## TiS2/single-layer SnO
ML-r2SCAN+rVV10 with HSE06 band edges results
remark: this method failed a lab check
electron Schottky barrier: 3.22 eV

## Au2Sc2NpS6 in C2/m
ML-r2SCAN+rVV10 results
hole effective mass mh*: 1.33 m0

## ZrSi2 on ZnO(000-1)
ML-r2SCAN with HSE06 band edges results
remark: this method failed a lab check
electron Schottky barrier: 0.25 eV

## hexagonal CF2N2Sr2 in P63/mmc
ML-r2SCAN+rVV10 results
modulus of elasticity in shear: 14.8 GPa

## triclinic Be3Co12N8Ni in P1
ML-r2SCAN meta-GGA results
resistivity ρ at 300 K: 80 μΩ-cm

## Y5Si3/Ga2AsP(001) contact
ML-r2SCAN with HSE06 band edges results
remark: this method failed a lab check
electron Schottky barrier: 0.73 eV

## monoclinic ClCuHgTe in P21/m
ML-r2SCAN meta-GGA results
estimated band gap Eg: 0.82 eV

## tetragonal BeIn2S4 in I-4
ML-HSE06 hybrid DFT results
estimated band gap Eg: 2.94 eV